Estimates, from a fitted model

Table. ML-estimated volume per atom [Å³ per atom].
Sr5.75Zn0.25Na2V2Ru2O17 [P63/mmc, hexagonal]: 13.47
CsLiO: 20.0
La6I0.07Br6.93: 31.4
LaZrTaTiVC5: 12.65
LuPt4Au: 16.93
SbH9C3Cl4O: 14.28
Ce2WSe2O10: 14.20
GdAl20Ni2: 16.75